{"compound": "tetragonal Ca2O4AlSi3", "space_group": "P-4m2, #115", "method": "ML-DFT (r2SCAN)", "shear modulus [GPa]": 58}
{"compound": "rhombohedral CsHfReN4", "space_group": "R-3m, #166", "system": "(10-10) surface", "method": "ML-DFT (r2SCAN)", "ionization energy [eV]": 4.3}
{"compound": "monoclinic CaO2", "space_group": "C2/c, #15", "system": "F incorporated on the O sublattice", "method": "ML-r²SCAN with HSE06 band edges", "remark": "further charges may be stable", "transition level above valence band (+1/0) [eV]": 1.1}
{"compound": "hexagonal HfTiP2", "space_group": "P-6m2, #187", "system": "(10-11) surface", "method": "ML-DFT (r2SCAN)", "surface energy [J/m2]": 1.7}
{"compound": "In0.5Zn0.43Mg0.07O1.25 glass", "method": "ML-DFT (r2SCAN)", "remark": "a learned potential made the glass", "static dielectric constant": 14}
{"compound": "Al0.54Si0.34Sc0.07Mg0.05O1.65 glass", "method": "ML-DFT (r2SCAN)", "remark": "a learned potential made the glass", "formation energy [eV/atom]": -3.1}
{"compound": "Cu2UO2(PO4)2", "space_group": "C2/m", "system": "(001) surface", "method": "ML-DFT (r2SCAN)", "surface energy [J/m2]": 0.5}
{"compound": "β-Al0.25In0.5Ga1.25O3/β-Al0.25Ga1.75O3 on β-Al0.75Ga1.25O3(001)", "method": "an ML model of a dielectric-dependent hybrid + spin-orbit coupling", "remark": "this method failed a lab check", "hole barrier from the first layer into the second [eV]": 0.3}
{"compound": "monoclinic MgYPt6", "space_group": "Cm, #8", "method": "ML-DFT (r2SCAN)", "shear modulus [GPa]": 72}
{"compound": "Co(0001)/La2O3(0001) (A-type sesquioxide structure) stack", "method": "ML-r²SCAN+rVV10 with HSE06 band edges", "electron barrier [eV]": 2.0}
{"compound": "monoclinic Nd2ZnTiO6", "space_group": "P2_1/c, #14", "method": "ML-r²SCAN and HSE06", "electronic permittivity": 4.7}
{"compound": "Rh3Be on top of a-ZrO2", "method": "ML-DFT (r2SCAN)", "remark": "a learned potential made the glass; this method failed a lab check", "effective work function [eV]": 4.6}
{"compound": "amorphous Ta52B33Mo15 oxynitride with 5% N", "method": "ML-r²SCAN with HSE06's shift", "remark": "a learned potential made the glass; this method failed a lab check", "estimated Tauc gap [eV]": 4.1}
{"compound": "yttrium zirconium oxynitride glass (Zr/(Y+Zr) = 0.5, N/(N+O) = 0.69)", "method": "ML-r²SCAN+rVV10", "remark": "a learned potential made the glass", "density [g/cm³]": 5.3}
{"compound": "cubic GeTe(100) covered by TiN(100), fit 2", "method": "ML-r²SCAN+rVV10", "remark": "this method failed a lab check", "work of separation [J/m²]": 0.8}
{"compound": "Mg0.125Cd0.125Zn0.75O/In0.125Al0.8125Ga0.0625N on ZnO(10−10)", "method": "ML-HSE06 + spin-orbit coupling", "remark": "this method failed a lab check", "hole barrier from the first layer into the second [eV]": 0.3}
{"compound": "monoclinic La2RuC", "space_group": "C2/m, #12", "system": "(201) surface", "method": "ML-DFT (PBEsol)", "work function [eV]": 2.7}
{"compound": "orthorhombic VOF3", "space_group": "Pnma, #62", "method": "ML-r²SCAN+rVV10", "hole mass [m_e]": 10}
{"compound": "monoclinic MnSn4TeO6", "space_group": "Pm, #6", "system": "T = 300 K", "method": "ML-r²SCAN+rVV10", "isotopically pure lattice thermal conductivity [W/(m K)]": 2.4}
{"compound": "amorphous Si47P37H16 at 2.183 g/cm³", "method": "ML-r²SCAN+rVV10", "remark": "a learned potential made the glass", "formation energy [eV/atom]": 0.1}
{"compound": "CsHSeO3", "space_group": "P-1", "method": "ML-DFT (r2SCAN)", "estimated band gap [eV]": 4.8}
{"compound": "non-crystalline Co0.63Fe0.2Zr0.1Y0.07", "method": "ML-DFT (r2SCAN)", "remark": "a learned potential made the glass", "density [g/cm³]": 7.8}
{"compound": "non-crystalline Ti0.9Si0.03B0.07 (ρ = 3.046 g/cm³)", "method": "ML-r²SCAN+rVV10", "remark": "a learned potential made the glass", "formation energy [eV/atom]": 0.2}
{"compound": "TaMn2Ag7Pt10", "space_group": "Cmmm", "method": "ML-DFT (r2SCAN)", "bulk modulus [GPa]": 177}